A fitted model's guesses (not simulated directly)

CsBiW2O8 [I-4]
functional: ML-r2SCAN + SOC
spin-splitting parameter α of the valence band: 0.190 eV Å

triclinic Zn(S2)F2 [P-1, triclinic]
functional: ML-r2SCAN+rVV10
longitudinal wave velocity: 3.8 km/s

triclinic Cu4VO4 [P-1, triclinic]
functional: ML-r2SCAN+U shifted to the HSE06 gap
optical absorption edge at 1 μm⁻¹ (direct transitions only): 1.8 eV

monoclinic AgZnGaSe3 [Cm, monoclinic]
functional: ML-DFT (r2SCAN)
largest gap in the vibrational density of states (VDOS): 6 cm⁻¹

tetragonal Sr2AgCu6Ge [P-42_1m, tetragonal]
functional: ML-DFT (r2SCAN)
reflectivity for light of wavelength 450 nm: 56 %

monoclinic NiMnS4 [C2/m, monoclinic]
functional: ML-r2SCAN+rVV10
vibrational Helmholtz free energy at 298 K: 13 meV per atom

cubic Co2BAs4 [Fd-3m, cubic]
functional: ML-DFT (r2SCAN)
unscreened free-electron (Drude) plasma energy: 3.1 eV

tetragonal Zr10TaZnSb4 [I422, tetragonal]
functional: ML-DFT (r2SCAN)
density of states at the Fermi level: 0.7 per eV per atom

ScMgSn2 [P4/mmm]
functional: ML-DFT (r2SCAN)
calculated density: 5.6 g/cc

trigonal Ba5NpMo4As3O24 [P312, trigonal]
functional: ML-hybrid DFT (HSE06)
predicted direct band gap: 2.6 eV

orthorhombic Hf3H7BiO4 [Pna2_1, orthorhombic]
functional: ML-DFT (r2SCAN)
r2SCAN band gap without spin-orbit coupling: 2.7 eV

Fm-3m ScAs(100) on Fm-3m HfN(100)
functional: ML-r2SCAN+rVV10
shortest film–substrate distance: 2.6 Å